Every entry in this file is a machine-learned estimate of what the listed functional would return, not a calculated or measured result. Some random noise has been added.

When the vanadium interstitial at the Si(100) face beneath a layer of Ni₂Ga₃ (remark: an idealized interface) is treated with ML-predicted DFT (r2SCAN), the best-site segregation energy is -1.9 eV.
With exchange and correlation described by ML-predicted hybrid DFT (HSE06), the association energy (energy cost of separating the pair) for neutral pair from neutral constituents for the O-vacancy pair (O_i–Vac_Ge) in zinc-blende Si0.5Ge0.5 (#216, ordered alloy) is 2.0 eV.
The table lists the ML-predicted r²SCAN+rVV10 impurity-modified work of separation for the In(101)/MoC(101̄1) (tungsten carbide structure) stack with F at 13.7 atoms per nm² between the layers (remark: this method has passed no lab check, and failed one on pairs that react) as 1.6 J/m².
For the complex formed by a gallium dopant on a titanium site and a zinc dopant on a titanium site in anatase titanium dioxide, the binding energy (positive if they attract) (between neutral defects) expected from ML-predicted hybrid DFT (HSE06) is 0.2 eV.
